Surrogate-model predictions

We ran surrogate r2SCAN on the Cl interstitial, q = +3 in ZrO2 [P21/c] (monoclinic) and found that its diffusion barrier is 2.16 eV.
When Sc_Be–V_Be pair in charge state -1 in BeO (wurtzite) is calculated with ML-estimated r2SCAN, the migration barrier is 2.33 eV.
We ran ML-r2SCAN on mobile interstitial As with charge +3 in ZnSe (zinc-blende) and found that its kinetic barrier to long-range diffusion is 1.03 eV.
When interstitial vanadium diffusion in La2O3 [P-3m1] (hexagonal, triply positive) is calculated with ML-estimated r2SCAN meta-GGA, the migration barrier is 1.62 eV.
When migration of the vanadium interstitial in gallium(III) oxide [C2/m, monoclinic] (β-phase, 5+ charge state) is calculated with surrogate HSE06, the migration barrier is 1.14 eV.
We ran ML-predicted r2SCAN on Co migration by the interstitial mechanism in LiTaO3 [R3c] (rhombohedral, charge +2) and found that its migration barrier is 1.87 eV.
When interstitial Fe with charge +2 in wurtzite ZnO is calculated with surrogate r2SCAN, the migration barrier is 0.95 eV.
When Pd_i [+2] in fluorite CaF2 is calculated with ML-r2SCAN, the energy barrier for diffusion (excluding formation) is 2.14 eV.
We ran surrogate r2SCAN on mobile interstitial Cr [+3] in WS2 (bulk 2H) and found that its migration enthalpy is 1.36 eV.
We ran ML-estimated r2SCAN on mobile interstitial Cr in charge state +3 in CdTe [F-43m] (zinc-blende) and found that its migration barrier is 0.97 eV.
When interstitial Mn atoms carrying total charge +1 in BAs [F-43m] (zinc-blende) is calculated with surrogate HSE06, the diffusion barrier is 1.73 eV.
We ran ML-predicted r2SCAN on the +2 state of Ca_Si with a neighbouring V_Si in Si (diamond-cubic) and found that its long-range migration barrier is 2.22 eV.
When Re substituting C and migrating via a C vacancy in TaC (rock-salt) is calculated with estimated r2SCAN, the migration barrier is 5.62 eV.
When the +1 state of substitutional Cl on the Si sublattice diffusing with a Si vacancy in 4H-SiC is calculated with ML-predicted r2SCAN, the energy barrier for diffusion (excluding formation) is 5.8 eV.
When diffusing Ga interstitials in the -1 charge state in YF3 (orthorhombic) is calculated with ML-estimated r2SCAN, the migration barrier is 0.75 eV.
When Y migration by the vacancy mechanism in GaP [F-43m] (zinc-blende, on Ga's site, paired with a vacancy of Ga, charge -3) is calculated with surrogate r2SCAN, the kinetic barrier to long-range diffusion is 2.32 eV.
When Fe on interstitial sites, q = +3 in rutile TiO2 is calculated with ML-estimated HSE06, the activation energy for migration is 1.36 eV.
We ran ML-estimated HSE06 on migration of interstitial Cr in MgO [Fm-3m] (rock-salt, charge 0) and found that its hopping barrier for long-range diffusion is 0.36 eV.
When interstitial gallium diffusion in Y3Al5O12 [Ia-3d] (garnet, charge +3) is calculated with surrogate HSE06, the migration enthalpy is 0.89 eV.
We ran ML-r2SCAN on interstitial ruthenium diffusion in AlAs [F-43m] (zinc-blende, charge +4) and found that its rate-limiting migration barrier is 1.86 eV.
When interstitially diffusing Ni [+1] in hafnon, HfSiO4 is calculated with estimated r2SCAN, the migration barrier is 0.35 eV.
We ran ML-estimated HSE06 on interstitial Si atoms, q = +1 in ZnTe [F-43m] (zinc-blende) and found that its energy barrier for diffusion (excluding formation) is 0.78 eV.
When Sn on the Ti site paired with a Ti vacancy in TiC [Fm-3m] (rock-salt) is calculated with estimated r2SCAN, the rate-limiting migration barrier is 4.81 eV.
We ran ML-r2SCAN on Ga on Pt moving with a neighbouring V_Pt in Pt (fcc) and found that its migration barrier is 1.25 eV.